KZnSF (space group #186) / ML-r2SCAN / in-plane (ab) hole effective mass: 0.88 m_e
Sr8Li5CoTeO9 (space group #123) / ML-r2SCAN+rVV10 / in-plane (ab) hole effective mass: 5.5 m_e
ordered K1.5Li0.5MgH4 (space group #164) / ML-r2SCAN / in-plane (ab) hole effective mass: 2.42 m_e
KSnSbTe3 (space group #156) / ML-r2SCAN+rVV10 / in-plane (ab) hole effective mass: 0.55 m_e
ReSeSi (space group #160) / ML-r2SCAN+rVV10 / in-plane (ab) hole effective mass: 0.96 m_e
La2Mg2AsPSeS (space group #166) / ML-r2SCAN+rVV10 / in-plane (ab) hole effective mass: 0.61 m_e
NaTi2SbO6 (space group P4mm) / ML-r2SCAN / in-plane (ab) hole effective mass: 1.13 m_e
CsTe2 (space group I-42d) / ML-r2SCAN+rVV10 / in-plane (ab) hole effective mass: 3.3 m_e
potassium lanthanum plutonium sulfide K4La3PuS8 (space group #166) / ML-r2SCAN+rVV10 / in-plane (ab) hole effective mass: 9.9 m_e
tungsten nitride WN2 (space group #187) / ML-r2SCAN / in-plane (ab) hole effective mass: 0.60 m_e
Te14MnFeO16 (space group #123) / ML-r2SCAN+U / in-plane (ab) hole effective mass: 5.1 m_e
AgGaGeTe4 (space group I-4) / ML-r2SCAN+rVV10 / in-plane (ab) hole effective mass: 0.43 m_e
ErInClF6 (space group #149) / ML-r2SCAN / in-plane (ab) hole effective mass: 12.9 m_e
cesium potassium cadmium hydride CsK2CdH5 (space group #140) / ML-r2SCAN / in-plane (ab) hole effective mass: 1.39 m_e
Al2P3O9F3 (space group #176) / ML-r2SCAN / in-plane (ab) hole effective mass: 15.8 m_e
potassium thallium cobalt fluoride KTlCoF6 (space group #119) / ML-r2SCAN / in-plane (ab) hole effective mass: 16.1 m_e
sodium bromide NaBr (space group #186) / ML-r2SCAN / in-plane (ab) hole effective mass: 3.9 m_e
Mn6SiPo4 (space group #139) / ML-r2SCAN+rVV10 / in-plane (ab) hole effective mass: 1.01 m_e
NaAlSnO4 (space group I-4) / ML-r2SCAN+rVV10 / in-plane (ab) hole effective mass: 8.1 m_e
Cs4YTe3Cl4F9 (space group #139) / ML-r2SCAN+rVV10 / in-plane (ab) hole effective mass: 0.95 m_e
PtSmAsO6 (space group P-31c) / ML-r2SCAN / in-plane (ab) hole effective mass: 4.7 m_e
calcium cadmium selenide Ca4CdSe5 (space group #156) / ML-r2SCAN+rVV10 / in-plane (ab) hole effective mass: 1.51 m_e
barium platinum titanium oxide Ba3PtTi2O9 (space group #164) / ML-r2SCAN / in-plane (ab) hole effective mass: 2.73 m_e
Y5AgTe8 (space group I-4) / ML-r2SCAN+rVV10 / in-plane (ab) hole effective mass: 0.49 m_e